Estimated by a model fitted to DFT

[ML-estimated r2SCAN+rVV10] Pnma Pt3Ge2(001) on Pnma Cd2GeAs4(100) (remark: this method failed a lab check: work of separation): work of separation = 1.22 J/m²
[ML-estimated r2SCAN+rVV10] orthorhombic Y3Ge5 (001)/anti-ThCr2Si2-type Gd2BiO2 (001): work of separation = 1.95 J/m²
[ML-estimated r2SCAN+rVV10] hexagonal Mg (10-10)/emplectite BiCuS2 (001) (remark: this method failed a lab check: work of separation): work of separation = 1.37 J/m²
[ML-estimated r2SCAN+rVV10] Ta-terminated ε-TaN-structured TaN (0001)/V (110) interface (remark: this method has passed no lab check, and failed one on pairs that react): work of separation = 5.52 J/m²
[ML-estimated r2SCAN+rVV10] Pnnm NiSb2(010) on Pnna GeAsSe(001) (remark: this method failed a lab check: work of separation): work of separation = 0.31 J/m²
[ML-estimated r2SCAN+rVV10] tetragonal ZrSiS (001)/hexagonal VP (10-10): work of separation = 0.36 J/m²
[ML-estimated r2SCAN+rVV10] C54-structured TiSi2 (111)/Ti (0001) interface (remark: this method has passed no lab check, and failed one on pairs that react): work of separation = 3.87 J/m²
[ML-estimated r2SCAN+rVV10] R-3m Sb(01-15) on I41/amd ThSiO4(100) (remark: this method failed a lab check: work of separation): work of separation = 0.38 J/m²
[ML-estimated r2SCAN+rVV10] CsCl-type NdZn (100)/tetragonal TaP (001): work of separation = 3.67 J/m²
[ML-estimated r2SCAN+rVV10] I-42m Ag2BaGeS4(100) on F-43m GaAs(111)A: work of separation = 0.79 J/m²
[ML-estimated r2SCAN+rVV10] kagome CoSn (0001)/monoclinic CuNbO3 (021) (remark: this method failed a lab check: work of separation): work of separation = 1.33 J/m²
[ML-estimated r2SCAN+rVV10] AlB2-type YbSi2 (10-11)/tetragonal CuInS2 (110) (remark: this method failed a lab check: work of separation): work of separation = 1.35 J/m²
[ML-estimated r2SCAN+rVV10] orthorhombic ZrGe2 (001)/cubic TmMg (100): work of separation = 2.69 J/m²
[ML-estimated r2SCAN+rVV10] CsCl-type NdZn (100)/cubic FeNi3 (111): work of separation = 3.23 J/m²
[ML-estimated r2SCAN+rVV10] cubic Mo3Ga (111)/cubic ThN (111): work of separation = 3.81 J/m²
[ML-estimated r2SCAN+rVV10] Pm-3m MgPd(110) on Pm-3m SrTl(100): work of separation = 1.74 J/m²
[ML-estimated r2SCAN+rVV10] Fm-3m Al(111) on P63/mmc MnAs(10-10): work of separation = 1.36 J/m²
[ML-estimated r2SCAN+rVV10] Pm-3m KZnF3(100) on P63/mmc WSe2(0001): work of separation = 0.38 J/m²
[ML-estimated r2SCAN+rVV10] rhombohedral Ni3Se2 (10-11)/tetragonal CrO2 (100): work of separation = 0.88 J/m²
[ML-estimated r2SCAN+rVV10] cubic LaRu2 (100)/orthorhombic Bi2SiO5 (100) (remark: this method failed a lab check: work of separation): work of separation = 3 J/m²
[ML-estimated r2SCAN+rVV10] cubic InAs (100)/cubic GaSb (100): work of separation = 1.87 J/m²
[ML-estimated r2SCAN+rVV10] cubic NiAl (110)/rhombohedral Sr2NI (10-14) (remark: this method failed a lab check: work of separation): work of separation = 1.13 J/m²
[ML-estimated r2SCAN+rVV10] tetragonal Ta3B2 (100)/cubic AlSb (110) (remark: this method failed a lab check: work of separation): work of separation = 2.68 J/m²
[ML-estimated r2SCAN+rVV10] hexagonal TaB2 (0001)/orthorhombic BaH2 (001) (remark: this method failed a lab check: work of separation): work of separation = 1.25 J/m²